Machine-learning estimates, not calculations

formula & system & method & migration barrier [eV] \\
\hline
tetragonal ZrO2 & diffusion of interstitial chromium, +3 charge state & ML-estimated r²SCAN & 2.55 \\